Output of a DFT surrogate for materials that may not exist (not first-principles results):

Within ML-r²SCAN+rVV10, the BiOBr (001)/SiO₂ (100) (I4̄2d) interface (remark: this method failed a lab check) is found to have a work of separation of 0.75 J/m². Within ML-r²SCAN+rVV10, the CdO (100)/TiO₂ (110) (P4₂/mnm) interface, lattice match 2 (remark: this method failed a lab check) is found to have a work of separation of 0.89 J/m². Within ML-r²SCAN+rVV10, the ZrH₂ (101)/Ba₃As₂O₈ (0001) interface (remark: this method failed a lab check) is found to have a work of separation of 0.40 J/m². Within ML-r²SCAN+rVV10, the Ag (111)/YGa₂ (0001) interface (remark: this method failed a lab check) is found to have a work of separation of 2.41 J/m². the ZrPtGe (001)/BaSb₂O₆ (101̄2) interface was studied in ML-r²SCAN+rVV10 (remark: this method failed a lab check), where its work of separation equals 2.23 J/m². the ErMg (110)/Ta₃N₅ (110) interface was studied in ML-r²SCAN+rVV10 (remark: this method failed a lab check), where its work of separation equals 2.83 J/m². Within ML-r²SCAN+rVV10, the Ga₂AsP (112) [zincblende (110)]/Co₂FeAl (110) interface (remark: this method failed a lab check) is found to have a work of separation of 2.70 J/m². the Al (100)/SnSe (100) (Pnma) interface, lattice match 2 was studied in ML-r²SCAN+rVV10 (remark: this method failed a lab check), where its work of separation equals 0.58 J/m². Within ML-r²SCAN+rVV10, P6/mmm BaAg5(11-21) on I41/a CaMoO4(001) (remark: this method failed a lab check) is found to have a work of separation of 0.65 J/m². Within ML-r²SCAN+rVV10, the Rb₂CaH₄ (001)/Pd₁₆S₇ (110) interface (remark: this method failed a lab check) is found to have a work of separation of 1.33 J/m². the BeS (110)/Ge (100) interface was studied in ML-r²SCAN+rVV10 (remark: this method failed a lab check), where its work of separation equals 0.53 J/m². Within ML-r²SCAN+rVV10, I4/m Zr5Te4(100) on R-3m CaCN2(01-12) (remark: this method failed a lab check) is found to have a work of separation of 0.32 J/m². Within ML-r²SCAN+rVV10, R-3m RbLuS2(0001) on Immm Li2PdO2(011) (remark: this method failed a lab check) is found to have a work of separation of 0.32 J/m². Within ML-r²SCAN+rVV10, the PdCu₃ (110)/LaSb (100) interface (remark: this method failed a lab check) is found to have a work of separation of 2.18 J/m². the cubic TaN (100)/Ta₂C (011̄1) interface was studied in ML-r²SCAN+rVV10 (remark: this method failed a lab check), where its work of separation equals 3.68 J/m². R-3m Cs2O(0001) on P63/mmc Sr(0001) was studied in ML-r²SCAN+rVV10 (remark: this method failed a lab check), where its work of separation equals 0.15 J/m².